Estimates, from a fitted model

For each compound: ML-estimated Young modulus [GPa]; ML-estimated Debye temperature [K]; ML-estimated bulk modulus [GPa]
Ti0.65V0.35C, 477 890 250
Hf0.94Sc0.06ZrTaNbC4, 466 620 270
Pd0.67W0.33, 288 360 250
Mo2SnC, 202 340 190
Mg2K2Sn3Os6C6N6, 109 270 90
HfN0.8415O0.0935, 365 400 250
FeCuSeO, 59 250 64
Ti13Ge5C8, 310 700 190
CrCoCu, 208 440 160
In0.93Co0.07N, 156 380 140
La2Cu9Ag, 88 270 90
Tb3Co6Si6Os4, 253 420 190
Tl2Se3, 23.7 130 22
NbAu, 202 280 190
Mo5SiP2, 315 460 250
Cr2I3, 26.2 140 20